formula & space group & system & theory & result \\
\hline
CsRb3Sn2Ge6Br5Cl15 & Cmcm & carriers: holes & ML-HSE06 with spin-orbit coupling where it matters, averaged at 300 K & mean hole mass in HSE06 0.40 mₑ \\
BiOF (bismuth oxide fluoride) & No. 198 & (110) surface plane & ML-DFT-r2SCAN & surface energy 0.36 J/m² \\
Ni alloyed with K (T = 850 K) & - & - & ML-DFT-r2SCAN & free energy of segregation to grain boundaries -1.97 eV \\
SrCoZn3 & Pm-3m & (110) surface & ML-DFT-r2SCAN & work function 3.30 eV \\